Within ML-r2SCAN+rVV10 with HSE06 band edges, Fm-3m GeTe(111) on P4mm CaTiO3(100) is found to have a valence band lineup (GeTe measured from CaTiO<sub>3</sub>) of 3.21 eV. the trigonal SrGeTeO<sub>6</sub>(11-20)/fluorite CaF<sub>2</sub>(111) heterointerface was studied in ML-r2SCAN+rVV10 with HSE06 band edges, where its valence band lineup (SrGeTeO<sub>6</sub> measured from CaF<sub>2</sub>) equals 1.38 eV. the monoclinic SrAl<sub>4</sub>O<sub>7</sub>(100)/tetragonal BaTiO<sub>3</sub>(100) heterointerface was studied in ML-r2SCAN+rVV10 with HSE06 band edges, where its valence band lineup (SrAl<sub>4</sub>O<sub>7</sub> measured from BaTiO<sub>3</sub>) equals -0.30 eV. Within ML-r2SCAN+rVV10 with HSE06 band edges, the cubic ZrO<sub>2</sub>(110)/α-Mg<sub>3</sub>Sb<sub>2</sub>(10-11) heterointerface is found to have a valence band lineup (ZrO<sub>2</sub> measured from Mg<sub>3</sub>Sb<sub>2</sub>) of -4.16 eV. the monoclinic Ga<sub>4</sub>GeO<sub>8</sub>(20-1)/perovskite GdGaO<sub>3</sub>(100) heterointerface, lattice match 2 was studied in ML-r2SCAN+rVV10 with HSE06 band edges (remark: 4f levels left out), where its valence band lineup (Ga<sub>4</sub>GeO<sub>8</sub> measured from GdGaO<sub>3</sub>) equals -0.22 eV. the cubic GeTe(110)/hexagonal CrSi<sub>2</sub>(10-10) heterointerface was studied in ML-r2SCAN+rVV10 with HSE06 band edges, where its valence band lineup (GeTe measured from CrSi<sub>2</sub>) equals 0.42 eV. Within ML-r2SCAN+rVV10 with HSE06 band edges, the tetragonal BaTe<sub>2</sub>(112)/hexagonal MoSe<sub>2</sub>(0001) heterointerface is found to have a valence band lineup (BaTe<sub>2</sub> measured from MoSe<sub>2</sub>) of 1.02 eV. Within ML-r2SCAN+rVV10 with HSE06 band edges, the cubic LaAlO<sub>3</sub>(110)/rhombohedral LaAlO<sub>3</sub>(10-14) heterointerface is found to have a valence band lineup (film measured from the substrate) of 0.05 eV. Within ML-r2SCAN+rVV10 with HSE06 band edges, the olivine-type BeAl<sub>2</sub>O<sub>4</sub>(010)/SiC(110) (F-43m) heterointerface is found to have a valence band lineup (BeAl<sub>2</sub>O<sub>4</sub> measured from SiC) of -3.31 eV. Within ML-r2SCAN+rVV10 with HSE06 band edges, the tetragonal NiSi<sub>3</sub>P<sub>4</sub>(102)/orthorhombic InGaN<sub>2</sub>(010) [wurtzite (10-10)] heterointerface is found to have a valence band lineup (NiSi<sub>3</sub>P<sub>4</sub> measured from InGaN<sub>2</sub>) of 1.45 eV. Within ML-r2SCAN+rVV10 with HSE06 band edges, F-43m SiGe(110) on R-3m RbHoSe2(0001) (remark: 4f levels left out) is found to have a valence band lineup (SiGe measured from RbHoSe<sub>2</sub>) of -0.01 eV. the cubic CdSe(110)/ferroelectric orthorhombic ZrO<sub>2</sub>(110) heterointerface was studied in ML-r2SCAN+rVV10 with HSE06 band edges, where its valence band lineup (CdSe measured from ZrO<sub>2</sub>) equals 1.97 eV. Within ML-r2SCAN+rVV10 with HSE06 band edges, the cubic LiCl(100)/cubic HfPdSn(110) heterointerface is found to have a valence band lineup (LiCl measured from HfPdSn) of -4.64 eV. Within ML-r2SCAN+rVV10 with HSE06 band edges, the triclinic Bi<sub>4</sub>O<sub>7</sub>(010)/hexagonal WSe<sub>2</sub>(0001) heterointerface is found to have a valence band lineup (Bi<sub>4</sub>O<sub>7</sub> measured from WSe<sub>2</sub>) of -0.09 eV. Within ML-r2SCAN+rVV10 with HSE06 band edges, the cubic CaSe(100)/wurtz-stannite Cu<sub>2</sub>CdSiS<sub>4</sub>(010) heterointerface is found to have a valence band lineup (CaSe measured from Cu<sub>2</sub>CdSiS<sub>4</sub>) of 0.29 eV. the orthorhombic PdSe<sub>2</sub>(001)/orthorhombic Ta<sub>3</sub>N<sub>5</sub>(001) heterointerface was studied in ML-r2SCAN+rVV10 with HSE06 band edges, where its valence band lineup (PdSe<sub>2</sub> measured from Ta<sub>3</sub>N<sub>5</sub>) equals 0.14 eV. the γ-Bi<sub>2</sub>MoO<sub>6</sub>(110)/chalcopyrite AgAlTe<sub>2</sub>(110) heterointerface was studied in ML-r2SCAN+rVV10 with HSE06 band edges, where its valence band lineup (Bi<sub>2</sub>MoO<sub>6</sub> measured from AgAlTe<sub>2</sub>) equals -2.63 eV. the ε-GaSe(0001)/tetragonal CuGaSe<sub>2</sub>(110) heterointerface was studied in ML-r2SCAN+rVV10 with HSE06 band edges, where its valence band lineup (GaSe measured from CuGaSe<sub>2</sub>) equals 0.11 eV. Within ML-r2SCAN+rVV10 with HSE06 band edges, the tetragonal HgCdTe<sub>2</sub>(001) [zincblende (100)]/trigonal CaMg<sub>2</sub>Bi<sub>2</sub>(10-11) heterointerface is found to have a valence band lineup (HgCdTe<sub>2</sub> measured from CaMg<sub>2</sub>Bi<sub>2</sub>) of -1.13 eV. the monoclinic SrBi<sub>2</sub>O<sub>4</sub>(100)/orthorhombic BeSiN<sub>2</sub>(010) heterointerface was studied in ML-r2SCAN+rVV10 with HSE06 band edges, where its valence band lineup (SrBi<sub>2</sub>O<sub>4</sub> measured from BeSiN<sub>2</sub>) equals -0.29 eV. Within ML-r2SCAN+rVV10 with HSE06 band edges, P213 RuSi(110) on P-6m2 InSe(0001) is found to have a valence band lineup (RuSi measured from InSe) of 0.65 eV. Fm-3m CaF2(111) on Fm-3m NaF(100) was studied in ML-r2SCAN+rVV10 with HSE06 band edges, where its valence band lineup (CaF<sub>2</sub> measured from NaF) equals -0.29 eV. the tetragonal Ba<sub>2</sub>OTe(001)/SiC(100) (F-43m) heterointerface, lattice match 2 was studied in ML-r2SCAN+rVV10 with HSE06 band edges, where its valence band lineup (Ba<sub>2</sub>OTe measured from SiC) equals -0.26 eV. the hexagonal AlN(11-20)/tetragonal CaHCl(001) heterointerface was studied in ML-r2SCAN+rVV10 with HSE06 band edges, where its valence band lineup (AlN measured from CaHCl) equals 0.89 eV.